Rough figures, taken from calculations and perturbed at random

compound; space group; system; method; remark; result
wurtzite AlN; -; B_Al-Zr_Al complex; approximate hybrid DFT (HSE06); some electrons of B_Al–Zr_Al(-2) may be the host's own; binding energy E_b ((B_Al–Zr_Al)′′ from B_Al× + Zr_Al′ + e⁻, energy cost of separating the pair) 0.57 eV
monoclinic ZrO2; P21/c; Cl on O's site next to Nb on Zr's site; approximate hybrid DFT (HSE06); -; binding energy E_b ((Cl_O–Nb_Zr)× from Cl_O• + Nb_Zr′, energy cost of separating the pair) 0.72 eV
zincblende Si0.5Ge0.5; -; Sn_Ge-H_i complex, alloy with ordered site occupancy; approximate hybrid DFT (HSE06); "Sn_Ge–H_i(+1) can rearrange into a lower defect; Sn_Ge(0) can rearrange into a lower defect"; binding energy E_b (p-type limit, E_F = E_v, energy cost of separating the pair) 0.04 eV
4H-SiC; P63mc; Mg on Si's site next to Ti on Si's site; approximate hybrid DFT (HSE06); -; binding energy E_b ((Mg_Si–Ti_Si)× from Mg_Si× + Ti_Si×, energy cost of separating the pair) 0.27 eV
monoclinic Ga2O3; -; C_O-N_O complex; approximate hybrid DFT (HSE06); -; binding energy E_b (neutral defects, energy cost of separating the pair) 1.76 eV
cubic Y2O3; Ia-3; F on O's site next to interstitial H; approximate hybrid DFT (HSE06); -; binding energy E_b ((F_O–H_i)′′ from F_O′ + H_i′, energy cost of separating the pair) -0.2 eV
rhombohedral AlLaO3; #167; Hf_Al-Si_Al complex; approximate hybrid DFT (HSE06); -; binding energy E_b (neutral defects, energy cost of separating the pair) -0.13 eV
α-Al2O3; R-3c; Cl on O's site next to a vacancy of O; approximate hybrid DFT (HSE06); -; binding energy E_b ((Cl_O–V_O)•• from Cl_O• + V_O•, energy cost of separating the pair) -0.18 eV
Ge-I; -; V_Ge-H_i complex; approximate hybrid DFT (HSE06); -; binding energy E_b (E_F = E_v + E_g/2, energy cost of separating the pair) 2.06 eV
zincite (ZnO); -; Al_Zn-Ga_Zn complex; approximate hybrid DFT (HSE06); -; binding energy E_b (n-type limit, E_F = E_c, energy cost of separating the pair) -0.96 eV
monoclinic HfO2; #14; Sr_Hf-Y_Hf complex; approximate hybrid DFT (HSE06); "the host may rearrange around Sr_Hf–Y_Hf(0); the host may rearrange around Sr_Hf(+1)"; binding energy E_b ((Sr_Hf–Y_Hf)× from Sr_Hf• + Y_Hf′, energy cost of separating the pair) 0.42 eV
diamond cubic Si; Fd-3m; interstitial F next to interstitial F; approximate hybrid DFT (HSE06); -; binding energy E_b ((F_i–F_i)× from F_i′ + F_i•, energy cost of separating the pair) 1.65 eV
hexagonal La2O3; P-3m1; N on O's site next to Si on La's site; approximate hybrid DFT (HSE06); the host may rearrange around N_O(+1); binding energy E_b ((N_O–Si_La)•• from N_O• + Si_La•, energy cost of separating the pair) 0.9 eV
β-Si3N4; -; P_Si-Si_N complex; approximate hybrid DFT (HSE06); "P_Si–Si_N(0) can rearrange into a lower defect; P_Si–Si_N can rearrange into a lower defect"; binding energy E_b (neutral defects, energy cost of separating the pair) 4.78 eV
BN; F-43m; Mg on B's site next to Si on B's site; approximate hybrid DFT (HSE06); -; binding energy E_b (neutral defects, energy cost of separating the pair) 6.49 eV
alpha-quartz SiO2; P3221; B on Si's site next to N on O's site; approximate hybrid DFT (HSE06); -; binding energy E_b ((B_Si–N_O)′′ from B_Si′ + N_O′, energy cost of separating the pair) -1.77 eV